Machine-learning estimates for real and hypothetical materials

With ML-r2SCAN with hybrid band edges, we obtain for amorphous Ti0.9Ta0.1O2.05 on GaN (remark: a learned potential made the glass; this method failed a lab check) an electron barrier of 0.7 eV.
Calculations on the BaI₂(100) (Pnma)/B(01-12) (R-3m) interface with ML-r2SCAN+rVV10 with HSE06 band edges yield a valence offset (film less substrate) of -2.0 eV.
Calculations on In₀.₄₃₇₅Ga₀.₅₆₂₅As₀.₂₅P₀.₇₅/In₀.₉₃₇₅Ga₀.₀₆₂₅As₀.₁₈₇₅P₀.₈₁₂₅, (001) orientation, at the in-plane lattice constant of In₀.₉₃₇₅Ga₀.₀₆₂₅P with ML-HSE06 with spin–orbit coupling (remark: this method failed a lab check) yield an electron barrier from the first layer into the second of -0.2 eV.
Calculations on NaTaO₃/LaAlO₃, (001) orientation, at the in-plane lattice constant of PbSnO₃ with an ML model of a dielectric-dependent hybrid with spin–orbit coupling (remark: this method failed a lab check) yield an electron barrier from the first layer into the second of 1.2 eV.